| Crystal | Symmetry | System | Functional | Remark | ΔE<sub>f</sub>(q = +2) with the Fermi energy at the VBM [eV] |
|---|---|---|---|---|---|
| BiAsO4 | P21/c | C on Bi's site, in the growth that favours it most | ML-r2SCAN with HSE06 band edges | further charges may be stable | 0.83 |